ML estimates for real and hypothetical materials (not simulated directly):

[ML-DFT (r2SCAN)] amorphous AlSiMgOx (Al:Si:Mg = 45:35:20) (remark: a learned potential made the glass): predicted electronic band gap taking tail states into account = 4.2 eV
[ML-hybrid DFT (HSE06)] amorphous As52Al41Ti7 oxide (remark: a learned potential made the glass): predicted electronic band gap taking tail states into account = 4.6 eV
[ML-hybrid DFT (HSE06)] amorphous SiLaTaOx (Si:La:Ta = 47:44:9) (remark: a learned potential made the glass): predicted electronic band gap taking tail states into account = 5.6 eV
[ML-DFT (r2SCAN)] amorphous SrSiTiOx (Sr:Si:Ti = 54:30:16) (remark: a learned potential made the glass): predicted electronic band gap taking tail states into account = 3.6 eV
[ML-r2SCAN+D3] amorphous Ge–Sb–S (26 at.% Ge, 17 at.% Sb and 57 at.% S) (remark: a learned potential made the glass): predicted Eg excluding tail states = 1.9 eV
[ML-hybrid DFT (HSE06)] amorphous Ga–As–S (55 at.% Ga, 36 at.% As and 9 at.% S) (remark: a learned potential made the glass): predicted Eg excluding tail states = 2.0 eV
[ML-hybrid DFT (HSE06)] amorphous Si98Ta2 oxide (remark: a learned potential made the glass): predicted electronic band gap taking tail states into account = 6.3 eV
[ML-DFT (r2SCAN)] amorphous AlLaTaOx (Al:La:Ta = 58:37:5) (remark: a learned potential made the glass): predicted electronic band gap taking tail states into account = 4.1 eV